Machine-learning estimates, not calculations

With ML-HSE06, we obtain for substitutional K on the Hf site as a nearest neighbour of interstitial Cu in m-HfO2 a complex binding energy for total charge -2 of 1.08 eV.